{"formula": "Tl(0001) bonded to tetragonal zirconia-type HfO2(001)", "xc": "ML-r2SCAN+rVV10", "remark": "this method failed a lab check", "ideal work of separation [J/m²]": 0.43}
{"formula": "Li4ZnGe2", "sg": "R-3m", "xc": "ML-r2SCAN, quasi-harmonic to first order", "direction-averaged linear expansion coefficient αL(300 K) computed with the r2SCAN functional [ppm/°C]": 28.6}
{"formula": "Sn2V3N5(3 0 -1)", "sg": "C2/m", "xc": "ML-r²SCAN", "surface energy [J/m²]": 0.53}
{"formula": "a-HfO2 with a Nb3Tl metal gate", "xc": "ML-r²SCAN", "remark": "a learned potential made the glass", "W_sep (unrelaxed) [J/m²]": 1.31}
{"formula": "MgZnS2", "sg": "P41212", "case": "neutral missing sulfur atom, S-rich", "xc": "ML-r²SCAN", "formation energy E_f [eV]": 4.05}
{"formula": "Pm-3m NiAl(110) on I-42d CuInS2(110)", "xc": "ML-r2SCAN+rVV10", "remark": "this method failed a lab check", "ideal work of separation [J/m²]": 1.33}
{"formula": "YPd2GaSi", "sg": "P-3m1", "xc": "ML-r²SCAN", "predicted energy band gap [eV]": 0.00}
{"formula": "CaPd4B", "sg": "P6/mmm", "xc": "ML-r2SCAN, from the Fermi surface", "directionally averaged Drude plasma energy [eV]": 4.18}